Nb₄InBi (I4mm, No. 107), (111) slab by ML-r2SCAN+rVV10 → electron work function 4.1 eV